Predictions of a model fitted to DFT for materials that may not exist (not first-principles results)

With ML-DFT-r2SCAN, we obtain for vanadium in tungsten at 400 K a Gibbs free energy of grain boundary segregation of -0.23 eV.

Calculations on the orthorhombic Y₃TaO₇(100)/cubic ZnS(110) heterojunction with ML-r2SCAN+rVV10 with HSE06 band edges yield a valence band offset E_v(Y₃TaO₇) − E_v(ZnS) of -0.84 eV.